Formula & Space group & Case & Method & Defect formation energy E_form of a closely spaced antisite pair [eV] \\
\hline
CaIrP & P2₁3, No. 198 & pair of P_Ir and Ir_P antisite defects, charge: 0 & ML-DFT-r2SCAN & 2.65 \\
Nd6MoO12 & R-3 & Nd and Mo on each other's sites, charge: 0 & ML-DFT-r2SCAN & 1.47 \\
Pt3Te7 & P-3 & Pt and Te on each other's sites, charge: 0 & ML-DFT-r2SCAN & 2.32 \\
MgCaS₂ & R3m, No. 160 & pair of Ca_Mg and Mg_Ca antisite defects, charge: 0 & ML-DFT-r2SCAN & 0.54 \\
ScGa₇N₈ & Cm, No. 8 & pair of Ga_Sc and Sc_Ga antisite defects, charge: 0 & ML-DFT-r2SCAN & -0.50 \\
K₂NaLiCd₃Hg₃O₈ & P-1, No. 2 & pair of Cd_Na and Na_Cd antisite defects, charge: 0 & ML-DFT-r2SCAN & 0.35 \\
MgO & Fm-3m & Mg and O on each other's sites, charge: 0 & ML-r2SCAN+rVV10 & 14.26 \\
LiMn₂Ga & Fm-3m, No. 225 & pair of Mn_Ga and Ga_Mn antisite defects, charge: 0 & ML-DFT-r2SCAN & 0.83 \\
Ba8IrZn2 & C2/m & Ir and Zn on each other's sites, charge: 0 & ML-DFT-r2SCAN & 0.41 \\
YZrCu₂ & P4mm, No. 99 & pair of Y_Zr and Zr_Y antisite defects, charge: 0 & ML-DFT-r2SCAN & 0.32 \\
Ga₅C₃N & P6₃/mmc, No. 194 & pair of C_N and N_C antisite defects, charge: 0 & ML-DFT-r2SCAN & -0.08 \\
Ba₃Sr₄O₇ & Immm, No. 71 & pair of Ba_Sr and Sr_Ba antisite defects, charge: 0 & ML-DFT-r2SCAN & -0.18 \\
Pd₂SiRh₅B₂ & P4/mbm, No. 127 & pair of Pd_Si and Si_Pd antisite defects, charge: 0 & ML-DFT-r2SCAN & 1.60 \\
MgZnO₂ & Pmc2₁, No. 26 & pair of Mg_Zn and Zn_Mg antisite defects, charge: 0 & ML-DFT-r2SCAN & 0.06 \\
Hf₂ZrSb & Cmcm, No. 63 & pair of Hf_Zr and Zr_Hf antisite defects, charge: 0 & ML-DFT-r2SCAN & 0.31 \\
MgCa2Pd2Pt7 & R-3m & Pd and Pt on each other's sites, charge: 0 & ML-DFT-r2SCAN & 0.21 \\